Q: What does ML-r2SCAN give for Sr6Co6P17 (space group I-43m)?
A: The interband contribution to ε_2 at 1.5 eV is 8.1.

Task: estimate the ML-r2SCAN shifted to the HSE06 gap result for Tl2GeF6 (space group R-3m).
Answer: direct absorption edge (α = 1 μm⁻¹) 6.06 eV